aluminum arsenide/InₓGa₁₋ₓP (x = 0.5), coherently strained to (110)-oriented GaAs₀.₈₁₂₅Sb₀.₁₈₇₅
functional: ML-HSE06+SOC
remark: this method failed a lab check
electron barrier from the first layer into the second: -0.2 eV